Read every value below as a machine-learned estimate of what the stated method would give, not as a calculation or measurement. Some random noise has been added.

The pairwise binding energy for Zr at an interstitial site in the first coordination shell of one Be atom in place of a host Si atom in SiGe (F-43m) (remark: all defects neutral), according to estimated HSE06, is about 2.0 eV.
Result for In(101)/β-YF3-type YF3(111) with 5.9 atoms of F per square nanometre between film and substrate (remark: not checked against measurements), estimated r2SCAN level, relaxed work of separation (impurity left on the energetically preferred surface): about 0.67 J/m2.
For an overlayer of TiAl(101) on baddeleyite-type HfO2(111) with 1/4 ML of B at the buried interface (remark: not checked against measurements), estimated r2SCAN gives the interfacial work of separation (both surfaces relaxed, impurity retained by the one that binds it more strongly) as about 1.1 J/m².
In the estimated r2SCAN description of a single Be atom replacing Si at the interface of Ru (hcp) on Si(110) (remark: an idealized interface), the minimum segregation energy (interface minus semiconductor interior, at the most favourable site) is about -2.5 eV.
